Estimates for ideal, clean interfaces

V₃B₂(201)/AuSn(10-10) interface
functional: ML-r2SCAN+rVV10
separation work: 2.58 J/m²

V₃Sb(111)/Os(0001) interface
functional: ML-r2SCAN+rVV10
separation work: 5.42 J/m²

Y₂BiO₂(001)/LaScO₃(100) interface
functional: ML-r2SCAN+rVV10
remark: this method failed a lab check: work of separation
separation work: 1.39 J/m²

Ni₃B(010)/Ba₃V₂O₈(0001) interface
functional: ML-r2SCAN+rVV10
remark: this method failed a lab check: work of separation
separation work: 1.04 J/m²

LiNbO₂(0001)/ZnO(10-10) interface
functional: ML-r2SCAN+rVV10
separation work: 1.55 J/m²

Al3Sc(111) on NbC(110) (rock salt structure)
functional: ML-r2SCAN+rVV10
remark: this method has passed no lab check, and failed one on pairs that react
ideal work of separation (W_sep): 3.44 J/m²

P6/mmm YCo5(0001) on P63/mmc WSe2(0001)
functional: ML-r2SCAN+rVV10
remark: this method failed a lab check: work of separation
separation work: 1.35 J/m²

P63mc MoN(10-10) on P63/mmc MnAs(10-10)
functional: ML-r2SCAN+rVV10
separation work: 1.84 J/m²

Fm-3m Yb(111) on I4/mmm TiGa3(001)
functional: ML-r2SCAN+rVV10
separation work: 2.21 J/m²

Cmc21 Si2N2O(010) on P3121 Se(10-10)
functional: ML-r2SCAN+rVV10
separation work: 0.58 J/m²

KN₃(112)/BaO(100) interface
functional: ML-r2SCAN+rVV10
separation work: 0.28 J/m²

R3m GeTe(11-20) on Pnma ScAlO3(001)
functional: ML-r2SCAN+rVV10
separation work: 0.59 J/m²